At the ML-r2SCAN+rVV10 level, Zr(0001) on LiGaO2(010) (β-NaFeO2 structure) (remark: this method failed a lab check) shows an interfacial work of separation of 2.87 J m⁻².